According to ML-r2SCAN meta-GGA, SeIr3Si2 in Pmc21 has a cohesive energy with spin-orbit coupling of 5.67 eV/atom.
At the ML-r2SCAN meta-GGA level, Zn10Ag5Pt6Au3 in C2/m shows a cohesive energy with spin-orbit coupling of 3.24 eV/atom.
According to ML-r2SCAN meta-GGA, orthorhombic Hf6GaGe2Rh15 in Pbam, #55 has a cohesive energy with spin-orbit coupling of 6.14 eV/atom.
At the ML-r2SCAN+rVV10 level, TaIrB3 in Cmcm shows a cohesive energy with spin-orbit coupling of 7.17 eV/atom.
At the ML-r2SCAN+rVV10 level, orthorhombic Rb2(HI2)I in Immm, #71 shows a cohesive energy with spin-orbit coupling of 2.38 eV/atom.
According to ML-r2SCAN meta-GGA, orthorhombic CaAgGa5 in Cmmm, #65 has a cohesive energy with spin-orbit coupling of 2.91 eV/atom.
At the ML-r2SCAN meta-GGA level, monoclinic Y4NiPd in C2/c, #15 shows a cohesive energy with spin-orbit coupling of 4.58 eV/atom.
At the ML-r2SCAN+rVV10 level, trigonal MgHf8Te6 in P3m1, #156 shows a cohesive energy with spin-orbit coupling of 4.97 eV/atom.
According to ML-r2SCAN meta-GGA, orthorhombic PbMoO3 in Pnma, #62 has a cohesive energy with spin-orbit coupling of 4.94 eV/atom.
At the ML-r2SCAN meta-GGA level, rhombohedral Sr3Pd8Cu in R-3m, #166 shows a cohesive energy with spin-orbit coupling of 4.05 eV/atom.
At the ML-r2SCAN meta-GGA level, monoclinic CuAuW2O8 in C2/c, #15 shows a cohesive energy with spin-orbit coupling of 5.38 eV/atom.
According to ML-r2SCAN meta-GGA, orthorhombic Y4Pt3Zn in Imm2, #44 has a cohesive energy with spin-orbit coupling of 5.27 eV/atom.